Neural-network predictions for materials that may not exist (not simulated directly).

ML-HSE06 run on Cu4(SO4)Te (P213) finished: electronic permittivity = 6.52